Neural-network predictions for real and hypothetical materials:

With ML-r2SCAN, we obtain for the (10-17) surface of NiTiO3 [R-3] an E_surf of 1.16 J/m^2.